Estimated by a model fitted to DFT

- baddeleyite-type HfO2, Fe replacing Hf adjacent to Li replacing Hf: estimated HSE06 pairing energy for E_F = E_v + E_g/2 (positive if bound) -0.43 eV